Machine-learning estimates, not calculations

Task: estimate the surrogate r2SCAN+rVV10 result for orthorhombic MoP2 (010) with a hexagonal Ta2AlC (0001) overlayer.
Answer: ideal work of separation (W_sep) 3.35 J m-2

Q: What does surrogate r2SCAN+rVV10 give for WSi-terminated W5Si3 (110) with a Ca (111) overlayer (remark: this method has passed no lab check, and failed one on pairs that react)?
A: The separation work is 2.49 J m-2.

Q: What does surrogate r2SCAN+rVV10 give for hexagonal SrPd5 (11-21) with an orthorhombic PdGe (111) overlayer?
A: The ideal work of separation (W_sep) is 3.07 J m-2.

Q: What does surrogate r2SCAN+rVV10 give for InSe (0001) (P-6m2) with a cubic AcH2 (111) overlayer (remark: this method failed a lab check: work of separation)?
A: The ideal work of separation (W_sep) is 1.3 J m-2.

Q: What does surrogate r2SCAN+rVV10 give for P6/mmm YB2(10-11) on P213 RhSi(110)?
A: The ideal work of separation (W_sep) is 2.98 J m-2.

Task: estimate the surrogate r2SCAN+rVV10 result for ZrSi (210) with a Fe (110) overlayer (remark: this method has passed no lab check, and failed one on pairs that react).
Answer: separation work 3.66 J m-2

Q: What does surrogate r2SCAN+rVV10 give for tetragonal CuInSe2 (110) with an orthorhombic LaRh (001) overlayer (remark: this method failed a lab check: work of separation)?
A: The ideal work of separation (W_sep) is 1.86 J m-2.

Q: What does surrogate r2SCAN+rVV10 give for P4/mmm TlAlF4(001) on P-3m1 SrZn2As2(0001)?
A: The ideal work of separation (W_sep) is 0.3 J m-2.